Crystal; Method; Remark; Work of interfacial separation per unit area [J m⁻²]
Rh(001) on TaB(111) (CrB structure); ML-r2SCAN+rVV10; this method failed a lab check; 5.53
Be (0001) on top of V-terminated VB2 (0001) (aluminium diboride structure); ML-r2SCAN+rVV10; this method failed a lab check; 4.81
Ta (110) on top of ZnF2 (100) (rutile structure); ML-r2SCAN+rVV10; this method failed a lab check; 2.18
Nb (110) on top of BaO-terminated BaTiO3 (001) (cubic perovskite structure); ML-r2SCAN+rVV10; this method failed a lab check; 1.03
Li (110) on top of LaOBr (001) (matlockite structure); ML-r2SCAN+rVV10; this method failed a lab check; 0.30
Sb (0001) on top of B-terminated Ta2B (001) (CuAl2 structure); ML-r2SCAN+rVV10; this method failed a lab check; 1.40
Pb (001) on top of B2O3 (01−11) (trigonal boria structure); ML-r2SCAN+rVV10; this method failed a lab check; 0.20
CoAl (110) on top of La2SiO5 (100) (X1 oxyorthosilicate structure); ML-r2SCAN+rVV10; this method failed a lab check; 1.06
Sc (0001) on top of Ti-terminated TiB2 (0001) (aluminium diboride structure); ML-r2SCAN+rVV10; this method failed a lab check; 3.62
Bi (0001) on top of W2C (101) (ζ-Fe2N structure); ML-r2SCAN+rVV10; this method failed a lab check; 1.67
Bi (0001) on top of RuO2 (110) (rutile structure); ML-r2SCAN+rVV10; this method failed a lab check; 1.13
Co (0001) on top of LiTaO3 (10−10) (lithium niobate structure); ML-r2SCAN+rVV10; this method failed a lab check; 1.23